amorphous Si0.08C0.83H0.09 (ρ = 2.895 g/cm³); ML-r2SCAN+rVV10 (remark: a learned potential made the glass); ΔE_form 0.54 eV per atom
Rb4SnGeSe6 in P1, (101) surface; ML-r2SCAN+rVV10; ionization energy 4.52 eV
Sr2TaO3N in Immm; ML-r²SCAN; hole effective mass mp* 0.42 m_e
Na6GaP3 in P-1; ML-r²SCAN; predicted electronic band gap 1.35 eV
Fm-3m NiSi2(110) on I-42d SiO2(101); ML-r2SCAN+rVV10 with HSE06 band edges (remark: this method failed a lab check); n-type SBH 3.24 eV
platinum (100)/tantalum diantimonide (20-1); ML-r2SCAN+rVV10 (remark: this method failed a lab check); W_sep 3.32 J/m2
Cu4Au3Zn in Immm; ML-r²SCAN; incompressibility 151 GPa
Hf2Mg3ScV10 in C2/m; ML-r²SCAN; shear elastic modulus 34.8 GPa
AlInP2 (112) [zincblende (110)] covered by calcium fluoride (110), fit 2; ML-r2SCAN+rVV10 with HSE06 band edges; valence band offset ΔEv (positive if lower in AlInP2) -5.49 eV
TlCuInAlTe4 in I-4; ML-HSE06+D3; predicted electronic band gap 1.24 eV
KLiTiF6 in P21/c; ML-r²SCAN; predicted electronic band gap 5.48 eV
Nb3Ru2Au in P4/mmm; ML-r²SCAN; shear elastic modulus 68 GPa
VPt/InAlAs2 (001) metal-semiconductor junction; ML-r²SCAN; specific interfacial energy 0.85 J/m2
BaAl2Ge in P4mm; ML-r²SCAN; plasma energy 2.90 eV
barium zincate (10-10) contacted by silver (100); ML-r2SCAN+rVV10 with HSE06 band edges (remark: this method failed a lab check); n-type SBH 1.85 eV
Er3Al5O12 in Ia-3d, (110) surface, from the bulk band edges; ML-r²SCAN (remark: 4f levels left out); ionization energy 7.26 eV
Hf4AgZn (100) in P4/mmm; ML-PBEsol; electron work function 3.69 eV
Hf8Ti3Ta5Ga12 in Cmm2; ML-r2SCAN, quasi-harmonic to first order; αV/3 at room temperature (r2SCAN) 8.1 ×10⁻⁶ K⁻¹
Cr2Ge10N13 in P4/mbm; ML-r²SCAN; formation energy from the elements -0.11 eV per atom
amorphous Si0.62Ca0.38O0.7N0.62; ML-r2SCAN with HSE06's shift (remark: a learned potential made the glass; this method failed a lab check); predicted E_Tauc 4.97 eV
crystalline HfTaN2 electrode on hafnium oxide, interfacial oxygen 7 nm⁻²; ML-r²SCAN (remark: a learned potential made the glass; this method failed a lab check); effective work function of the metal on the dielectric 4.39 eV
amorphous S68Si32; ML-r2SCAN with HSE06's shift (remark: a learned potential made the glass; this method failed a lab check); predicted E_Tauc 3.51 eV
VSi2 on 3C-SiC(001); ML-r²SCAN; specific interfacial energy 2.66 J/m2
tantalum(V) nitride (001) contacted by aluminum (110); ML-r2SCAN+rVV10 with HSE06 band edges (remark: this method failed a lab check); n-type SBH 0.08 eV